Estimates, from a fitted model

For each compound: ML-estimated C11 [GPa]; ML-estimated characteristic Debye temperature [kelvins]; ML-estimated formation enthalpy per atom [eV/atom]; ML-estimated thermal conductivity [W/m·K]
Pr2Ti2O7 is 300 500 -3.62 1.76
Tm2Hf2O7 is 327 460 -3.85 1.81
Sr2Ti2SbOF13 is 73 310 -3.48 0.96
FeNO4 is 113 370 -0.79 4.16
Tl3AsO4 is 35.9 140 -1.15 1.08
Cd3N2 is 159 280 0.25 6.5
Hf2Gd17 is 70 170 -0.09 6.2
Ta0.3W0.7 is 437 340 -0.08 98
KP2O2F7 is 26.6 240 -2.83 1.05
Hf0.01Pt0.99 is 342 240 -0.02 60
LaAsS4 is 70 250 -1.11 1.56
CoGdO2 is 204 340 -2.55 4.91
Zn3Cu2Si is 186 390 -0.12 59
H2C5Cl12 is 9.5 170 -0.23 1.56
Sr3MoO6 is 175 400 -2.85 1.93
BaLiErGa2O6 is 175 410 -2.82 2.29